According to ML-r2SCAN+rVV10, a-W21.2Ta4.3O74.5 (remark: a learned potential made the glass) has a formation energy per atom (E_form) of -2.3 eV/atom.
According to ML-hybrid DFT (HSE06), CsPdO4 (I41/a) has an optical dielectric constant of 3.9.
According to ML-DFT (r2SCAN), BaCe2FeTe5 (I4/mcm) has a conduction-band effective mass of 5 mₑ.
According to ML-DFT (r2SCAN), a dilute Ru impurity in fcc copper has a heat of solution with respect to the pure elemental solute of 1.1 eV.
At the ML-r2SCAN+rVV10 with HSE06 band edges level, a cubic Ir(111) contact to monoclinic AlNbO4(001) (remark: this method failed a lab check) shows an electron barrier height of 1.4 eV.
At the ML-r2SCAN+U level, MnPtZrO6 (P-31c) shows a formation enthalpy of -2.0 eV/atom.
At the ML-hybrid DFT (HSE06) level, RuIr2O7 (Cc) shows a predicted bandgap energy of 0.1 eV.
At the ML-r2SCAN+rVV10 level, RbTl2As3Se6 (C2/m) shows a mh of 0.7 mₑ.